Estimates, from a fitted model

# ML-estimated incompressibility [GPa]
Se₄N₃ is 14
EuAl₁₂Re₁₅Pd₂ is 220
BeCu2N2 is 160
Al₀.₃₈Ga₀.₆₂PO₄ is 36
K2CaO2 is 50
LaOs₄N₁₂ is 180
IrGe₃P₃ is 130
Ni2SiH2S5 is 31
AgCl₆Nb is 17
Ca₀.₉₉Sr₀.₀₁CO₃ (Pnma, orthorhombic) is 69
Tm₂Ir₂S₇ is 110
Mo₃Ge₇ is 160
Li₀.₇₈Co₀.₃Ni₀.₇O₂ is 110
Ti₆BSiN₄ is 220
Cr₂ZnC is 170
Sr2Ca2MgS2O2 is 67
LiNi₂O₆ is 77
Rb₀.₀₁Li₁.₉₉O₂ is 65
Al₀.₆₉Ga₁.₃₁O₃ is 200
K₂Ni₃ is 25
WSb2 (Cmc21) is 130
YbP5Rh is 130
Ta₅N₄ is 310
SmFe₈.₆Mo₃.₄ is 180
Ca₀.₉₅Ba₀.₀₅Si₂.₀₆ is 60
Mg₂InC is 71
Ni1.72Rh0.28Si is 200
Zr₃Te₄ is 64
AlGe₂HO₆ is 72
Ti2.25Ca0.75Al1.1C1.8 is 120
MnSn is 62
Mg₀.₉₇Mn₀.₀₃O₂H₂ is 41